In place of calculations or measurements, all entries below give a machine-learned model's estimate of what the named method would yield. Some random noise has been added.

The table lists the ML-r²SCAN segregation energy per dopant atom for an interstitial Cl atom at the interface that Si(100) forms with TiCu (relaxed from COD 1524654) (remark: an idealized interface) as about -3.5 eV.
The segregation energy (energy change on moving the dopant from inside the semiconductor to its most stable interface site) that ML-r²SCAN assigns to the W_i defect at the boundary between SiGe(110) and a film of Y3Si5 (remark: an idealized interface) is about -2.1 eV.
ML-r²SCAN puts the segregation energy (energy change on moving the dopant from inside the semiconductor to its most stable interface site) for substitutional Sb where CaBi2 (relaxed from COD 7226121) meets Si(100) (remark: an idealized interface) at -1.7 eV.
The entry for the Ni (fcc)/SiGe(110) heterointerface hosting a single Ru interstitial (remark: an idealized interface) records the ML-r²SCAN dopant segregation energy (best interface site relative to the semiconductor interior, negative if the interface is preferred) as -1.9 eV.
Here the dopant segregation energy (positive if the dopant prefers the semiconductor interior to every interface site) for a substitutional P atom at the junction of Ta3Au and Si(110) (remark: an idealized interface) is given by ML-r²SCAN as -2.00 eV.
The ML-r²SCAN functional places the segregation energy (negative when the best interface site is more stable than a site inside the semiconductor) for an interface between B0.9Hf0.1O1.55 and Si(100) containing the vanadium interstitial (remark: an idealized interface; a learned potential made the glass) at 0.4 eV.
Evaluating the interfacial dopant segregation energy for a substitutional Ge atom at the interface of Y2Au on Si(110) (remark: an idealized interface) with ML-r²SCAN gives about -0.13 eV.
Question: For one S atom in place of a host Ge atom at the buried interface of YSb-covered Ge(100) (remark: an idealized interface), what is the dopant segregation energy (positive if the dopant prefers the semiconductor interior to every interface site) in ML-r²SCAN? Answer: about -2.7 eV.
Using ML-r²SCAN, we find that the dopant segregation energy (best interface site relative to the semiconductor interior, negative if the interface is preferred) for Ge on the Si sublattice at an interface site in the Nb3Sn/Si(100) stack (remark: an idealized interface) is 0.2 eV.
As for As at a site normally held by Si at the interface that Si(110) forms with Rh2Si (remark: an idealized interface), the dopant segregation energy with ML-r²SCAN comes out at -0.6 eV.
When Nb3Pt (relaxed from COD 1538015) on Si(110) with the O_i defect at the interface (remark: an idealized interface) is treated with ML-r²SCAN, the energy of segregation (dopant at the optimal interface site minus dopant in the semiconductor) is -0.42 eV.
What does ML-r²SCAN give for the segregation energy (minimum dopant energy over interface sites minus its energy within the semiconductor) of Pd at an interstitial site at the junction of CuSe2 and Si(100) (remark: an idealized interface)? -0.8 eV.
ML-r²SCAN puts the segregation energy (negative when the best interface site is more stable than a site inside the semiconductor) for the Cr interstitial at an interface site in the NbPt2/Si(110) stack (remark: an idealized interface) at -1.6 eV.
